Within ML-r2SCAN, triclinic Al₃Tl₂In₂Si₃AgO₁₅ [P1̄] (at 300 K) is found to have a heat-capacity-weighted relative anharmonic linewidth (% of phonon frequency) of 5.2.
orthorhombic CaGaF₅ [P2₁2₁2₁] (at 300 K) was studied in ML-r2SCAN, where its heat-capacity-weighted relative anharmonic linewidth (% of phonon frequency) equals 4.7.
Within ML-r²SCAN+U, tetragonal SrCdZn₂O₄ [I4̄2m] (at 300 K) is found to have a heat-capacity-weighted relative anharmonic linewidth (% of phonon frequency) of 2.3.
Within ML-r²SCAN+rVV10, half-Heusler CePtBi (at 300 K) is found to have a heat-capacity-weighted relative anharmonic linewidth (% of phonon frequency) of 1.4.
tetragonal sodium iodate [I4̄] (at 300 K) was studied in ML-r2SCAN, where its heat-capacity-weighted relative anharmonic linewidth (% of phonon frequency) equals 5.8.
rhombohedral BiVS₃ [R3̄] (at 300 K) was studied in ML-r²SCAN+rVV10, where its heat-capacity-weighted relative anharmonic linewidth (% of phonon frequency) equals 3.4.
tetragonal CaAlO₂ [I4₁/a] (at 300 K) was studied in ML-r2SCAN, where its heat-capacity-weighted relative anharmonic linewidth (% of phonon frequency) equals 2.1.
orthorhombic Ba₂InAlO₅ [Cmc2₁] (at 300 K) was studied in ML-r2SCAN, where its heat-capacity-weighted relative anharmonic linewidth (% of phonon frequency) equals 3.3.